Calculated results with some random noise added

| compound | space group | case | theory | pair binding energy ((C_O-Sc_Zr)¹⁺ from C_O²⁺ + Sc_Zr¹⁻, isolated defects minus complex) [eV] |
|---|---|---|---|---|
| monoclinic ZrO2 | P21/c | C on O's site next to Sc on Zr's site | approximate hybrid DFT (HSE06) | 0.82 |